Predictions of a model fitted to DFT.

Within ML-r2SCAN+rVV10, Fr2DyCl5 in Pnma (remark: 4f levels left out) is found to have a predicted band gap volume deformation potential of 0.7 eV.